Predictions of a model fitted to DFT for real and hypothetical materials (not calculations):

ML-DFT-r2SCAN predicts that Y$_3$HfZn$_4$ (1 0 0) (space group P4/mmm) has a surface energy σ of 1.5 J m⁻².